Task: estimate the ML-r2SCAN result for crystalline Hf₃TiN₄ on top of amorphous HfSiO₄ (remark: a learned potential made the glass).
Answer: W_sep (unrelaxed) 0.92 J/m²

Task: estimate the ML-r2SCAN result for the (1 1 1) facet of La1 Sr1 Tl1 (Pnma).
Answer: electron work function 2.74 eV

Task: estimate the ML-evGW0 result for As3 Li1 Na1 O16 P3 (C2/m).
Answer: predicted E_g 7.06 eV

Q: What does ML-r2SCAN+U give for Mn8Ti5O16 (C2/m)?
A: The shear elastic modulus is 59 GPa.